Surrogate-model predictions

1. w-AlN, complex formed by an interstitial K atom and a N interstitial: estimated HSE06 (remark: shallow levels aren't counted) (+2/+1) CTL above the VBM 1.29 eV
2. wurtzite GaN (P63mc), Be on Ga's site next to Re on Ga's site: ML-HSE06 (remark: shallow levels aren't counted) (+2/+1) CTL above the VBM 1.12 eV